Values estimated by a neural network (not calculations).

tetragonal Ca₂La₃Mg₅Sc₅Zn₃Rh₂ (P4mm) by ML-r²SCAN => shear modulus 25.2 GPa
orthorhombic KLiUSe₃ (Cmcm) by ML-PBEsol => shear modulus 16.1 GPa
SiB2Se3 (P4/nmm) by ML-r²SCAN => shear modulus 22.8 GPa
LiLaH4 (I41/a) by ML-r²SCAN => shear modulus 30.6 GPa